A fitted model's guesses for possibly hypothetical materials

- Hf5Sn2Al (P-42m, tetragonal): ML-r2SCAN speed of longitudinal sound waves 4.2 km/s
- CrGa5TeRu6Pt2 (I4/mmm, tetragonal): ML-r2SCAN speed of longitudinal sound waves 5.2 km/s